Si0.91Sr0.09O1.611N0.199 glass | an ML model of a learned potential | mass density: 2.54 g/cm³